Approximate values from a learned model for real and hypothetical materials

When chlorine replacing sulfur (Cl_S) in BaS₂ (barium disulfide) [C2/c, No. 15] is calculated with ML-r2SCAN+rVV10 with HSE06 band edges (remark: further charges may be stable), the (0/-1) level relative to the valence band maximum is 1.5 eV. When nitrogen replacing tellurium (N_Te) in Ni₂S₂SiTe₂Zn [C2, No. 5] is calculated with ML-DD-RSH-CAM (remark: further charges may be stable), the (0/-1) level relative to the valence band maximum is 0.2 eV. We ran ML-r2SCAN+rVV10 with HSE06 band edges on carbon replacing chlorine (C_Cl) in Rb₂PtCl₆ (rubidium chloroplatinate) [Fm-3m, No. 225] (remark: further charges may be stable) and found that its (0/-1) level relative to the valence band maximum is 3.0 eV. We ran ML-DD-RSH-CAM on As on Se's site in Sc2Se3 [C2/m] (remark: further charges may be stable) and found that its (0/-1) level relative to the valence band maximum is 0.6 eV. We ran ML-r2SCAN with HSE06 band edges on copper replacing gallium (Cu_Ga) in Ga₂Ge₂O₈Sr [P2₁/c, No. 14] (remark: further charges may be stable) and found that its (0/-1) level relative to the valence band maximum is 3.2 eV. When nickel replacing germanium (Ni_Ge) in Ag₃Ge₂P₆Sn₃ [I-43m, No. 217] is calculated with ML-r2SCAN+rVV10 with HSE06 band edges (remark: further charges may be stable), the (0/-1) level relative to the valence band maximum is 0.1 eV. We ran ML-r2SCAN with HSE06 band edges on a copper vacancy defect (v_Cu) in CuInS₄Zn₂ [I-42m, No. 121] (remark: further charges may be stable) and found that its (0/-1) level relative to the valence band maximum is 0.1 eV. We ran ML-DD-RSH-CAM on praseodymium replacing magnesium (Pr_Mg) in MgGeN₂ (magnesium germanium nitride) [I-42d, No. 122] (remark: further charges may be stable; 4f levels left out) and found that its (0/-1) level relative to the valence band maximum is 4.7 eV. When antisite tellurium on the silicon sublattice (Te_Si) in SiTe₂ (silicon ditelluride) [P2₁/c, No. 14] is calculated with ML-r2SCAN+rVV10 with HSE06 band edges (remark: further charges may be stable), the (0/-1) level relative to the valence band maximum is 1.3 eV. We ran ML-HSE on Bi vacancy in LiBiUS4 [Imma] (remark: further charges may be stable) and found that its (0/-1) level relative to the valence band maximum is 0.6 eV. We ran ML-r2SCAN+rVV10 with HSE06 band edges on antisite tellurium on the zinc sublattice (Te_Zn) in Ag₂SiTe₄Zn [I-42m, No. 121] (remark: further charges may be stable) and found that its (0/-1) level relative to the valence band maximum is 0.7 eV. When antisite selenium on the fluorine sublattice (Se_F) in Ba₂F₂Se [I4/mmm, No. 139] is calculated with ML-DD-RSH-CAM (remark: further charges may be stable), the (0/-1) level relative to the valence band maximum is 1.6 eV. When magnesium replacing lutetium (Mg_Lu) in Lu₂Si₂O₇ (lutetium disilicate) [C2/m, No. 12] is calculated with ML-DD-RSH-CAM (remark: further charges may be stable), the (0/-1) level relative to the valence band maximum is 2.4 eV. We ran ML-r2SCAN+rVV10 with HSE06 band edges on antimony replacing molybdenum (Sb_Mo) in MoNiS₄ [C222, No. 21] (remark: further charges may be stable) and found that its (0/-1) level relative to the valence band maximum is 0.7 eV. When nitrogen replacing oxygen (N_O) in double perovskite La₂O₆PtZn is calculated with ML-DD-RSH-CAM (remark: further charges may be stable), the (0/-1) level relative to the valence band maximum is 2.3 eV. When Sn vacancy in LiBaAgSnS4 [I-4] is calculated with ML-HSE (remark: further charges may be stable), the (0/-1) level relative to the valence band maximum is 1.1 eV.